Estimates for ideal, clean interfaces

Calculations on ScGe2 (001) on top of Ta2C (10-10) with surrogate r2SCAN+rVV10 yield a work of separation per unit area of 3.99 J/m2. Calculations on Sr(001) on KBr(001) (rock salt structure) with surrogate r2SCAN+rVV10 (remark: this method failed a lab check: a work of adhesion's change between two substrates) yield an interface separation energy of 0.29 J/m2. Calculations on ZrTe (11-20) on top of PrMg (100) with surrogate r2SCAN+rVV10 yield a work of separation per unit area of 1.69 J/m2. Calculations on Cu3Au (111) on top of ilmenite-type CaSnO3 (0001) with surrogate r2SCAN+rVV10 (remark: this method failed a lab check: work of separation) yield a work of separation per unit area of 0.75 J/m2. With surrogate r2SCAN+rVV10, we obtain for NiSi (011) on top of HoTl (110) a work of separation per unit area of 2.8 J/m2. With surrogate r2SCAN+rVV10, we obtain for K2Se (111) on top of Li2S (111) a work of separation per unit area of 0.31 J/m2. With surrogate r2SCAN+rVV10, we obtain for Pm-3m Ti3AlC(111) on Pn-3m Cu2O(111) (remark: this method failed a lab check: work of separation) a work of separation per unit area of 4.4 J/m2. Calculations on TbMg (110) on top of Bi2Sn2O7 (110) with surrogate r2SCAN+rVV10 (remark: this method failed a lab check: work of separation) yield a work of separation per unit area of 3.57 J/m2. With surrogate r2SCAN+rVV10, we obtain for Na2Se (111) on top of hexagonal MoS2 (0001) a work of separation per unit area of 0.28 J/m2. With surrogate r2SCAN+rVV10, we obtain for ZnSnP2 (100) on top of CaS (100) a work of separation per unit area of 0.39 J/m2. Calculations on the Pb (001)/fluorite-type CeO2 (110) interface with surrogate r2SCAN+rVV10 (remark: this method failed a lab check: a work of adhesion's change between two substrates) yield an interface separation energy of 0.8 J/m2. Calculations on TiAl3 (112) on top of Sr3BiN (110) with surrogate r2SCAN+rVV10 (remark: this method failed a lab check: work of separation) yield a work of separation per unit area of 0.86 J/m2. Calculations on P42/mnm RuO2(110) on P42/mnm NiF2(110) with surrogate r2SCAN+rVV10 (remark: this method failed a lab check: work of separation) yield a work of separation per unit area of 2.05 J/m2. Calculations on Pm-3m YPt3(110) on Pm-3m KMgH3(110) with surrogate r2SCAN+rVV10 (remark: this method failed a lab check: work of separation) yield a work of separation per unit area of 2.55 J/m2. Calculations on RhSi (110) on top of Gd2BiO2 (001) with surrogate r2SCAN+rVV10 yield a work of separation per unit area of 2.53 J/m2. With surrogate r2SCAN+rVV10, we obtain for Zr3O (10-11) on top of ScRh3 (110) a work of separation per unit area of 4.82 J/m2.